Values estimated by a neural network for possibly hypothetical materials (not calculations):

According to ML-r2SCAN with HSE06 band edges, the Al_Ti defect in tetragonal Sm2Ti2O5S2 (I4/mmm) (growth conditions most conducive to defect formation) (remark: further charges may be stable) has a formation energy with Fermi level in mid gap of 0.36 eV.

According to ML-r2SCAN with HSE06's shift, amorphous Al15Te41Se44 (remark: a learned potential made the glass; this method failed a lab check) has an estimated Tauc gap of 0.79 eV.

At the ML-DFT-r2SCAN level, trigonal Ga2V4O9 (P-3c1) shows an electronic permittivity by r2SCAN of 7.01.

At the ML-DFT-HSE06 level, monoclinic Te2Os3SeS3 (P21/c) shows an estimated band gap of 0.77 eV.

At the ML-r2SCAN with HSE06 band edges level, a film of IrSi on AlGaN2(000-1) (remark: this method failed a lab check) shows an electron barrier of 1.57 eV.

According to ML-r2SCAN+rVV10 with HSE06 band edges, CuInS2(101) on a Ba4As2O(001) substrate has a valence offset (film less substrate) of -0.86 eV.

According to ML-DFT-r2SCAN, SrZn2AlGe (Imm2) has a formation energy of -0.41 eV per atom.

According to ML-DFT-r2SCAN, amorphous Si0.57Ti0.31Sc0.12O1.94 (remark: a learned potential made the glass) has an estimated gap with tail states of 3.26 eV.